| crystal | space group | system | functional | remark | result |
|---|---|---|---|---|---|
| triclinic mercury titanate | P-1 | - | ML-r²SCAN | - | shear elastic modulus 25.8 GPa |
| tetragonal CoNb2Ni9(001) slab | P4/mmm | - | ML-GGA-PBEsol | - | surface formation energy 2.60 J/m² |
| P-3m1 Pr2O3(0001) on P4/nmm LaOBr(001) | - | - | ML-r2SCAN+rVV10 with HSE06 band edges | 4f levels left out | valence band offset (Pr2O3 relative to LaOBr) 1.28 eV |
| monoclinic MnFe2SnPO8 | C2/c | - | ML-r2SCAN+U | - | CBM effective mass 3.3 m_e |
| rhombohedral CaMgTi2N4 | R-3m | neutral N-site vacancy, nitrogen-rich environment | ML-r²SCAN | - | defect formation energy 2.20 eV |
| trigonal PrAl2Si2 | P-3m1 | - | ML-r²SCAN | 4f levels left out | predicted Eg 0.00 eV |
| cubic Co2MnSi(110)/antifluorite Na2O(110) interface, lattice match 4 | - | - | ML-r2SCAN+rVV10 with HSE06 band edges | this method failed a lab check | n-type barrier height 0.39 eV |
| monoclinic Pb2CdO2Br2(20-3) slab | C2/m | from the bulk band edges | ML-HSE | - | ionisation energy 6.49 eV |
| rhombohedral Sb2Te2Se(0001)/tetragonal CuInS2(110) interface, lattice match 2 | - | - | ML-r2SCAN+rVV10 with HSE06 band edges | - | valence band offset (Sb2Te2Se relative to CuInS2) 0.48 eV |
| WSbO5 | I-4m2 | (1110) surface | ML-r²SCAN | - | ionisation energy 6.18 eV |
| amorphous Hf26Al6Ta5.6O36.8N25.6 | - | - | ML-r2SCAN with HSE06's shift | a learned potential made the glass; this method failed a lab check | predicted Eg (Tauc) 3.40 eV |
| ThZrNbAl8 | P4/mmm | (112) surface | ML-r2SCAN+rVV10 | - | electron work function 4.02 eV |
| orthorhombic Mg2PdSi2(010) slab | Immm | - | ML-RPBE | - | E_ads(O) from RPBE -1.28 eV |
| cubic GaN(110)/tetragonal K2PtCl4(100) interface | - | - | ML-r2SCAN+rVV10 with HSE06 band edges | - | valence band offset (GaN relative to K2PtCl4) 0.42 eV |
| orthorhombic Cd8Ge2Te3As4P6 | P222_1 | - | ML-r²SCAN | - | compression modulus 53 GPa |
| tetragonal AlTi4N5(213) slab | I4/mmm | - | ML-r²SCAN | - | electron work function 2.84 eV |
| GeAsSe | C2/m | Cl on Se's site, in the growth that favours it most | ML-r2SCAN+rVV10 with HSE06 band edges | further charges may be stable | formation energy for EF in the middle of the band gap 1.00 eV |
| GaN(11−20) (wurtzite type)–TiN(001) interface | - | - | ML-r2SCAN+rVV10 with HSE06 band edges | - | n-type barrier height 0.78 eV |
| Ag2CdSiSe2S2 | C2 | Sr on Ag's site, in the growth that favours it most | ML-r2SCAN with HSE06 band edges | further charges may be stable | formation energy for EF in the middle of the band gap 1.31 eV |
| hexagonal Sc5Si3(10-10) on a SnSe(010) [Cmcm] substrate | - | - | ML-r2SCAN+rVV10 | this method failed a lab check | interfacial work of separation 1.97 J/m² |
| tetragonal WSi2(101)/monoclinic ScAl3N4(010) [wurtzite (11-20)] interface, lattice match 2 | - | - | ML-r2SCAN+rVV10 with HSE06 band edges | this method failed a lab check | n-type barrier height 2.06 eV |
| RbCoF4 | Cm | - | ML-HSE | - | electronic part of the relative permittivity (εel) 2.39 |
| monoclinic BeGa2GeN4 | Pc | - | ML-r²SCAN | - | optical dielectric constant calculated with r2SCAN 5.18 |
| Rh6Ga5 | C2/m | Rh and Ga on each other's sites, charge: 0 | ML-r²SCAN | - | E_f (close antisite pair) 1.60 eV |
| tetragonal LiCoGe(001) slab | P4/nmm | - | ML-RPBE | - | energy of adsorption of OH (GGA-RPBE) -0.23 eV |
| VTiSe5 | Cm | - | ML-r2SCAN+U | - | compression modulus 30.3 GPa |
| monoclinic La2CeSn3Pd2 | P2 | - | ML-r²SCAN | - | compression modulus 72 GPa |
| Lu5GaS9 | P-1 | Ag on Ga's site, in the growth that favours it most | ML-r2SCAN with HSE06 band edges | further charges may be stable | formation energy for EF in the middle of the band gap 1.25 eV |
| P-4m2 InGaAs2(100) [zincblende (110)] on Cmc21 BaZnF4(110) | - | - | ML-r2SCAN+rVV10 | this method failed a lab check | interfacial work of separation 0.79 J/m² |
| orthorhombic ordered BiTe0.5S2.5 | Cmcm | - | ML-r2SCAN and HSE06 | - | electronic part of the relative permittivity (εel) 12.3 |
| R-3m Tl2O(0001) on F-43m GaAs(110), fit 2 | - | - | ML-r2SCAN+rVV10 with HSE06 band edges | - | valence band offset (Tl2O relative to GaAs) -0.17 eV |
| Ag2SnGeS4 | C2/m | - | ML-r²SCAN | - | static k value 35.7 |